Estimated by a model fitted to DFT

Task: estimate the surrogate HSE06 result for a nearest-neighbor P(C)–Ag(C) pair in cubic C (Fd3̄m).
Answer: binding energy (positive if they attract) (between neutral defects) 5.08 eV